A fitted model's guesses for known or invented materials.

Calculations on Ge2MoO7 (P2_1) with ML-r²SCAN yield a lattice contribution to the thermal conductivity at 300 K (directional average, single isotope per element, r2SCAN + BTE) of 2.5 W m⁻¹ K⁻¹.
With ML-r2SCAN+U, we obtain for Bi2O4Sr (Amm2) (at 300 K) a lattice thermal conductivity without isotope scattering of 2.3 W m⁻¹ K⁻¹.
Calculations on La2OSe2 (R3m) (at 300 K) with ML-r2SCAN+rVV10 yield a lattice thermal conductivity without isotope scattering of 4 W m⁻¹ K⁻¹.
With ML-r²SCAN, we obtain for Na4Cd2Si3O10 (C2/c) (at 300 K) a lattice thermal conductivity without isotope scattering of 2.1 W m⁻¹ K⁻¹.
Calculations on Be2Se4Si (P2_1) (temperature: 300) with ML-r2SCAN+rVV10 yield a lattice contribution to the thermal conductivity at 300 K (directional average, single isotope per element, r2SCAN + BTE) of 17 W m⁻¹ K⁻¹.
Calculations on O14P5Sc (R-3) with ML-r²SCAN yield a lattice contribution to the thermal conductivity at 300 K (directional average, single isotope per element, r2SCAN + BTE) of 1.5 W m⁻¹ K⁻¹.
With ML-r2SCAN+rVV10, we obtain for MgCd2ZnSe4 (I-42m) (temperature: 300) a lattice contribution to the thermal conductivity at 300 K (directional average, single isotope per element, r2SCAN + BTE) of 5 W m⁻¹ K⁻¹.
Calculations on NaMgBO3 (C2/m) (at 300 K) with ML-r²SCAN yield a lattice thermal conductivity without isotope scattering of 5 W m⁻¹ K⁻¹.